# Estimates from a network trained on simulations for known or invented materials (not calculations)

When a (104)-oriented ScMg₂LiF₈ surface in P4̄2₁m is calculated with ML-r2SCAN meta-GGA, the surface energy is 0.66 J/m².
When Sc₈Te₄Pd₃Se₆ in Fd3̄m is calculated with ML-r2SCAN meta-GGA, the plasma frequency is 1.30 eV.
When Ti4CoRh in P4/mmm is calculated with ML-r2SCAN meta-GGA, the phonon-limited resistivity at 300 K is 16.4 μΩ cm.
We ran ML-r2SCAN+U and HSE06 on Sn₃Mn₂O₈ in P6₃/mmc and found that its electronic permittivity is 3.70.
When a-Zr₀.₆₉La₀.₂₁Al₀.₁O₀.₄₉N₀.₉₁ is calculated with ML-r2SCAN with HSE06's shift (remark: a learned potential made the glass; this method failed a lab check), the estimated Tauc gap is 2.87 eV.
When ZnSrSi₂F₁₂ in P1̄ is calculated with ML-r2SCAN meta-GGA, the formation energy is -3.48 eV per atom.
When amorphous Nb92Hf8 oxynitride with 92% N is calculated with ML-r2SCAN+rVV10 (remark: a learned potential made the glass), the formation energy is -1.40 eV/atom.
When Zn₂Sc₆As₆SeS in C2 is calculated with ML-r2SCAN+rVV10, the formation energy is -1.36 eV per atom.
When RbAlF4 in Pnna is calculated with ML-r2SCAN+rVV10, the electron effective mass is 0.54 electron masses.
When Ge/GaAs0.875P0.125 on GaAs(001) is calculated with ML-HSE06 with spin–orbit coupling (remark: this method failed a lab check), the electron barrier from the first layer into the second is 0.07 eV.
We ran ML-r2SCAN meta-GGA on Cd₇Zn₈BeTe₁₄Se₂ in P1̄ and found that its hole mass is 0.62 m_e.
When Cu₉Te₆Br₄Cl₂O₁₈ in P2₁/c (for T = 300 K) is calculated with ML-r2SCAN+rVV10, the isotopically pure lattice thermal conductivity is 1.14 W/(m K).
When a film of VSn₂ on BAs (001) is calculated with ML-r2SCAN meta-GGA, the interface energy is 0.85 J/m².
When GaAg₂Rb₂CsS₄ in P2₁/c is calculated with ML-r2SCAN+rVV10, the formation energy is -0.98 eV per atom.
We ran ML-r2SCAN+rVV10 on a-Si₀.₅₁Zr₀.₂₈La₀.₂₁O₁.₆N₀.₂ (remark: a learned potential made the glass) and found that its formation energy is -3.11 eV/atom.
When a-GeO₂-ZnO-Ga₂O₃-WO₃ (molar ratio 34.1:27.3:13.6:25) is calculated with ML-r2SCAN meta-GGA (remark: a learned potential made the glass), the static dielectric constant is 9.5.